However they are worded, all statements below give machine-learned estimates of the named method's results, not calculations or measurements. Some random noise has been added.

Note on C on a host lattice site where VSi2 meets Si(110) (remark: an idealized interface): segregation energy (energy change on moving the dopant from inside the semiconductor to its most stable interface site) with surrogate r2SCAN is -1.03 eV.
The surrogate r2SCAN+rVV10 work of separation for an interface holding S at 0.56 monolayer coverage between Mo(110) and N-ended Ta2N(11-21) (ε-Fe2N structure) (remark: this method has passed no lab check, and failed one on pairs that react) is 0.8 J/m2.
The surrogate r2SCAN prediction for the relaxed separation energy per unit area of the Au(111)/MnP-type PdSi(111) interface with 9.0 atoms of O per square nanometre (remark: not checked against measurements) is 0.51 J/m2.
The surrogate r2SCAN functional places the relaxed work of separation (cost per unit area of detaching the film, with the impurity on the more favourable face) for Be(0001) on Mo-ended rhombohedral MoB2-type MoB2(0001) with 9.6 atoms/nm² of B where the two meet (remark: not checked against measurements) at 3.7 J/m².
Next is a complex of Al at an interstitial site and one F atom in an interstitial position at nearest-neighbour separation in SiGe, ordered as zinc blende (the real alloy is random), where surrogate HSE06 puts the pair binding energy (neutral charge states, negative if unbound) at about 1.44 eV.
Surrogate HSE06 puts the pair binding strength (energy by which the neutral pair lies below its separate neutral constituents) for one Sb atom in place of a host Se atom adjacent to a single Co adatom in monolayer WSe2 at about 1.7 eV.
Our surrogate HSE06 estimate of the incremental binding energy (separate cluster and interstitial minus the combined complex, all neutral) for an extra H atom between lattice sites bound to the dopant-decorated vacancy B4V in Si is 3.2 eV.
With surrogate r2SCAN, the interfacial work of separation (both surfaces relaxed, impurity retained by the one that binds it more strongly) for B-ended aluminium diboride-type TiB2(0001) coated with Li(110), with B at a coverage of 0.78 ML at the boundary (remark: not checked against measurements) is about 2.83 J/m².
For a system consisting of the 1NN complex of the Cl-on-O substitution with Fe substituting for Cu in Cu2O, the surrogate HSE06 association energy (energy released on pairing, with all species neutral) is 0.6 eV.
Evaluating the segregation energy (best interface site versus semiconductor bulk, negative values favour pile-up) for the W interstitial at the Si(110) face beneath a layer of PdGa5 (remark: an idealized interface) with surrogate r2SCAN gives -2.2 eV.
Here the segregation energy for an interstitial Sc atom sitting between the La (fcc) film and the SiGe(001) surface (remark: an idealized interface) is given by surrogate r2SCAN as -1.9 eV.
For reference, the surrogate r2SCAN+rVV10 film-substrate work of separation (including relaxation, with the impurity remaining on the surface where it is more stable) for Nb(110) deposited over F impurities at 1.3e15 cm⁻² on rock salt-type TiN(001) (remark: this method has passed no lab check, and failed one on pairs that react) is about 1.1 J/m2.
For Li at a site normally held by Si paired with Co substituting for Si at nearest-neighbour distance in SiGe (F-43m), the surrogate HSE06 binding energy (neutral pair relative to its separate neutral parts, positive if bound) is 0.46 eV.
